Task: estimate the ML-HSE06 result for RbZrGe2AsP2Se7 [P-1].
Answer: estimated E_g 1.80 eV

Q: What does ML-HSE06 give for monoclinic Ir5Ta9O30 [C2]?
A: The estimated E_g is 2.57 eV.

Task: estimate the ML-HSE06 result for rhombohedral SnUI6 [R-3].
Answer: estimated E_g 1.72 eV

Task: estimate the ML-HSE06 result for monoclinic Zn3Ca2YAlSn5O18 [P21].
Answer: estimated E_g 3.78 eV